formula  symmetry  case  theory  remark  result
CdCu2GeTe2S2  C2  Co interstitial defect (Co_i)  an ML model of the study of a defect (r2SCAN+rVV10, against HSE06's band edges)  further charges may be stable  formation energy of the defect with the Fermi level at mid-gap, under growth conditions that favour it 2.06 eV
CaZn2As2  P-3m1  Li on Zn's site, in the growth that favours it most  ML-r2SCAN with HSE06 band edges  further charges may be stable  formation energy with the Fermi level at midgap -0.60 eV
hafnium tungstate  P2_13  Rh at the Hf position (RhHf)  an ML model of the study of a defect (r2SCAN, against HSE06's band edges)  further charges may be stable  formation energy of the defect with the Fermi level at mid-gap, under growth conditions that favour it 1.61 eV
Cs7Te2As  C2  antisite As on the Te sublattice (AsTe), in the growth that favours it most  ML-r2SCAN+rVV10 with HSE06 band edges  further charges may be stable  formation energy with the Fermi level at midgap 0.43 eV